Estimates from a network trained on simulations for materials that may not exist (not simulated directly)

Calculations on a (11-20) slab of hexagonal YAuSn in P6<sub>3</sub>mc with ML-DFT-r2SCAN yield a workfunction of 4.0 eV.
Calculations on a (011) slab of monoclinic Ir<sub>3</sub>CuBi in P2<sub>1</sub>/m with ML-DFT-PBEsol yield a workfunction of 4.5 eV.